Estimated by a model fitted to DFT

| Crystal | Method | Remark | Work of separation [J/m²] |
|---|---|---|---|
| MoO₂(101̄) (P2₁/c)/IrGe(011) (Pnma) interface | estimated r²SCAN+rVV10 | - | 0.9 |
| Fm-3m RbBr(110) on Fd-3m C(110) | estimated r²SCAN+rVV10 | - | 0.3 |
| Pm-3m ScPt3(111) on Pm-3m Ni3Si(111) | estimated r²SCAN+rVV10 | - | 3.9 |
| Pnma Ir2Si(001) on Fm-3m LiH(100) | estimated r²SCAN+rVV10 | this method failed a lab check: work of separation | 1.4 |
| Ni₃S₂(101̄1) (R32)/NiB(111) (Cmcm) interface | estimated r²SCAN+rVV10 | - | 1.7 |
| YH₂(111) (Fm3̄m)/Cd(101̄1) (P6₃/mmc) interface | estimated r²SCAN+rVV10 | - | 1.4 |
| RuAs₂(001) (Pnnm)/Zr₂N₂S(0001) (P6₃/mmc) interface | estimated r²SCAN+rVV10 | - | 1.6 |
| P4/mcc NbTe4(100) on P-3m1 Co2AlSi2(11-20) | estimated r²SCAN+rVV10 | - | 1.1 |